Q: What does ML-r²SCANh give for Sr2Mg2Rh4O11 (Cmc21, No. 36) (remark: without LO-TO splitting)?
A: The highest-frequency Γ mode without LO–TO splitting is 680 cm^-1.

Task: estimate the ML-HSE result for SrWO3F2 (P21) (remark: without LO-TO splitting).
Answer: highest-frequency Γ mode without LO–TO splitting 1002 cm^-1

Q: What does ML-r²SCAN give for GaNbO2 (P63/mmc, No. 194) (remark: without LO-TO splitting)?
A: The highest-frequency Γ mode without LO–TO splitting is 672 cm^-1.

Task: estimate the ML-r²SCAN result for InGa2Se4 (Imm2, No. 44) (remark: without LO-TO splitting).
Answer: highest-frequency Γ mode without LO–TO splitting 280 cm^-1